# Estimates from a network trained on simulations for real and hypothetical materials (not first-principles results)

We ran ML-DFT (r2SCAN) on a neutral O vacancy (VO) in Ta₇Ni₃O₂₀ (space group Cmmm, orthorhombic) (oxygen-rich environment) and found that its formation energy is 5.1 eV.
When a neutral N vacancy (VN) in Tl₄Ba₁₅N₁₄ (space group P4, tetragonal) (nitrogen-rich environment) is calculated with ML-DFT (r2SCAN), the formation energy is -0.1 eV.
We ran ML-r2SCAN+rVV10 on a neutral Te vacancy (VTe) in Rb₂SiTe₅ (space group I4/mcm, tetragonal) (tellurium-rich environment) and found that its formation energy is 0.7 eV.
When a neutral I vacancy (VI) in SnCs₄I₆ (space group Pbam, orthorhombic) (iodine-rich environment) is calculated with ML-r2SCAN+rVV10, the formation energy is 2.9 eV.
When a neutral In vacancy (VIn) in InScY (space group P6̄2m, hexagonal) (indium-rich environment) is calculated with ML-DFT (r2SCAN), the formation energy is 2.9 eV.
When a neutral O vacancy (VO) in InTi₃O (space group R3m, rhombohedral) (oxygen-rich environment) is calculated with ML-DFT (r2SCAN), the formation energy is 5.8 eV.
We ran ML-DFT (r2SCAN) on a neutral O vacancy in Ca4Ta5O15 (space group P21/m) (O-rich) and found that its formation energy is 6.3 eV.
When a neutral B vacancy (VB) in ZrB₂H₈Cl₂ (space group Fmm2, orthorhombic) (boron-rich environment) is calculated with ML-r2SCAN+rVV10, the formation energy is 1.6 eV.
We ran ML-DFT (r2SCAN) on a neutral F vacancy in LaSeF (space group P4/nmm) (F-rich) and found that its formation energy is 6.3 eV.
We ran ML-DFT (r2SCAN) on a neutral Ca vacancy (VCa) in calcium metasilicate (space group P2₁/c, monoclinic) (calcium-rich environment) and found that its formation energy is 11.3 eV.
When a neutral La vacancy (VLa) in In₃Pt₄La₂ (space group C2/m, monoclinic) (lanthanum-rich environment) is calculated with ML-DFT (r2SCAN), the formation energy is 4.2 eV.
When a neutral Cu vacancy in LaCuOTe (space group P4/nmm) (Cu-rich) is calculated with ML-DFT (r2SCAN), the formation energy is -0.2 eV.